Estimated by a model fitted to DFT

Y(0001) on MgB2(10−11) (aluminium diboride structure) by estimated r2SCAN+rVV10 (remark: this method has passed no lab check, and failed one on pairs that react) => reversible work per unit area to separate the interface into two free surfaces 2.79 J/m²
P2_1/m TiS3(10-1) on top of Fm-3m PbTe(100) by estimated r2SCAN+rVV10 => work per unit area to separate the interface into two free surfaces 0.37 J/m²
P6_3/mmc PdTe(0001) on top of Im-3m Fe(100) by estimated r2SCAN+rVV10 => work per unit area to separate the interface into two free surfaces 2.71 J/m²
R-3 CrI3(0001) on top of Fd-3m Ge(111) by estimated r2SCAN+rVV10 => work per unit area to separate the interface into two free surfaces 0.41 J/m²
P6_3/mmc Ru(0001) on top of Fm-3m NiSi2(111) by estimated r2SCAN+rVV10 => work per unit area to separate the interface into two free surfaces 4.17 J/m²
R-3c CaCO3(0001) on Pnnm OsP2(010) by estimated r2SCAN+rVV10 => work per unit area to separate the interface into two free surfaces 0.87 J/m²
I4/mmm SrGa4(103) on top of Pnma IrGe(011) by estimated r2SCAN+rVV10 => work per unit area to separate the interface into two free surfaces 2.1 J/m²
R-3m PdCoO2(01-15) on Pca21 HfO2(100) by estimated r2SCAN+rVV10 (remark: this method failed a lab check: work of separation) => work per unit area to separate the interface into two free surfaces 1.69 J/m²
P6/mmm VB2(10-12) on P6/mmm LaGa2(10-12) by estimated r2SCAN+rVV10 => work per unit area to separate the interface into two free surfaces 2.73 J/m²
P-42_1c Pd4S(001) on top of F-43m GaAs(100) by estimated r2SCAN+rVV10 (remark: this method failed a lab check: work of separation) => work per unit area to separate the interface into two free surfaces 3.08 J/m²
Imma BaAg2(121) on P42/mnm ZnF2(101) by estimated r2SCAN+rVV10 (remark: this method failed a lab check: work of separation) => work per unit area to separate the interface into two free surfaces 1.31 J/m²
Cmcm TaB(001) on top of P-6m2 MoP(10-11) by estimated r2SCAN+rVV10 => work per unit area to separate the interface into two free surfaces 5.87 J/m²
Im-3m Na(111) on top of P-4m2 InGaAs2(100) [zincblende (110)] by estimated r2SCAN+rVV10 (remark: this method failed a lab check: work of separation) => work per unit area to separate the interface into two free surfaces 1.03 J/m²
P63/mmc Pt2B(0001) on I4/mmm Bi2O2Se(103) by estimated r2SCAN+rVV10 (remark: this method failed a lab check: work of separation) => work per unit area to separate the interface into two free surfaces 1.51 J/m²
I4/mmm WSi2(110) on top of Fm-3m Li2S(111) by estimated r2SCAN+rVV10 (remark: this method failed a lab check: work of separation) => work per unit area to separate the interface into two free surfaces 0.69 J/m²
Fd-3m LaMg2(110) on top of R-3m KYS2(10-14) by estimated r2SCAN+rVV10 (remark: this method failed a lab check: work of separation) => work per unit area to separate the interface into two free surfaces 0.78 J/m²